Machine-learning estimates, not calculations

Within estimated r2SCAN+rVV10, TaSi2(10-11)/Ta2B(101) is found to have a work of separation of 4.57 J/m². Within estimated r2SCAN+rVV10, Pm(0001)/BP(111)A (remark: this method failed a lab check: work of separation) is found to have a work of separation of 3.36 J/m². Within estimated r2SCAN+rVV10, Fm-3m Al(110) on I4/m Ga2Te5(100) (remark: this method failed a lab check: work of separation) is found to have a work of separation of 0.79 J/m². Within estimated r2SCAN+rVV10, tetragonal MoO2(101)/Pd2Ge(11-21) is found to have a work of separation of 1.79 J/m². Within estimated r2SCAN+rVV10, Ag(110)/YGa2(11-20) is found to have a work of separation of 2.02 J/m². Within estimated r2SCAN+rVV10, CoPt(101)/KNdTe2(10-14) (remark: this method failed a lab check: work of separation) is found to have a work of separation of 1.45 J/m². Within estimated r2SCAN+rVV10, S-terminated Ti2SC(0001) (211 MAX structure) with an Al3Sc(111) overlayer (remark: this method has passed no lab check, and failed one on pairs that react) is found to have a work of separation of 1.94 J/m². Ti2N(110)/NiGe(001) was studied in estimated r2SCAN+rVV10, where its work of separation equals 4.18 J/m². Within estimated r2SCAN+rVV10, Co2MnAl(100)/PtP2(100) (remark: this method failed a lab check: work of separation) is found to have a work of separation of 3.45 J/m². hexagonal C(0001)/CaAgAs(10-10) was studied in estimated r2SCAN+rVV10 (remark: this method failed a lab check: work of separation), where its work of separation equals 0.47 J/m². Cr5B3(001)/In(001) was studied in estimated r2SCAN+rVV10, where its work of separation equals 3.14 J/m². Within estimated r2SCAN+rVV10, BaMoO3(100)/InI(111) (remark: this method failed a lab check: work of separation) is found to have a work of separation of 0.77 J/m². Within estimated r2SCAN+rVV10, ZrRu(110)/TmIn3(100) is found to have a work of separation of 2.93 J/m². Rh(111) on B-ended AlB2(0001) (aluminium diboride structure) was studied in estimated r2SCAN+rVV10 (remark: this method has passed no lab check, and failed one on pairs that react), where its work of separation equals 4.31 J/m². Within estimated r2SCAN+rVV10, V2AlC(0001)/ScNiBi(110) (remark: this method failed a lab check: work of separation) is found to have a work of separation of 3.2 J/m². Within estimated r2SCAN+rVV10, Ag2SO4(011)/SrP(10-10) is found to have a work of separation of 1.95 J/m². Within estimated r2SCAN+rVV10, FeAl3Si2(100)/CsN3(112) (remark: this method failed a lab check: work of separation) is found to have a work of separation of 0.61 J/m². Mo3Si(111)/Tl2PtCl6(111) was studied in estimated r2SCAN+rVV10 (remark: this method failed a lab check: work of separation), where its work of separation equals 2.08 J/m². Within estimated r2SCAN+rVV10, Ni3C(11-23)/TbZn(100) is found to have a work of separation of 4.29 J/m². WB(112)/ScAuSn(100) was studied in estimated r2SCAN+rVV10 (remark: this method failed a lab check: work of separation), where its work of separation equals 2.57 J/m². Within estimated r2SCAN+rVV10, Ti2AlC(0001)/MgCu2(100) is found to have a work of separation of 3.38 J/m². Within estimated r2SCAN+rVV10, Fm-3m Rh2P(110) on Fm-3m TaN(100) is found to have a work of separation of 2.92 J/m². Within estimated r2SCAN+rVV10, TaSb2(10-1)/Mo5Ge3(100) is found to have a work of separation of 1.98 J/m². Within estimated r2SCAN+rVV10, BiCuS2(001)/KMgF3(100) is found to have a work of separation of 0.28 J/m². Within estimated r2SCAN+rVV10, ZrIr3(111)/Pt(111) is found to have a work of separation of 5.23 J/m². Within estimated r2SCAN+rVV10, Sr2Ru3O10(10-1)/Sr4As2O(001) (remark: this method failed a lab check: work of separation) is found to have a work of separation of 1.74 J/m². HoRh(110)/NaYS2(10-14) was studied in estimated r2SCAN+rVV10 (remark: this method failed a lab check: work of separation), where its work of separation equals 1.04 J/m². TaN(11-20) (P-62m)/YbIn(111) was studied in estimated r2SCAN+rVV10, where its work of separation equals 2.08 J/m². Within estimated r2SCAN+rVV10, Sr2TiO4(001) (K2NiF4 structure) with a Sn(100) overlayer (remark: this method failed a lab check: a work of adhesion's change between two substrates) is found to have a work of separation of 0.66 J/m². Within estimated r2SCAN+rVV10, PrCuS2(001)/GdNbO4(110) is found to have a work of separation of 0.89 J/m². NiAl(110)/Cu2HgSiTe4(001) was studied in estimated r2SCAN+rVV10 (remark: this method failed a lab check: work of separation), where its work of separation equals 0.95 J/m². Within estimated r2SCAN+rVV10, NdPt2(110)/TiC(100) is found to have a work of separation of 2.56 J/m².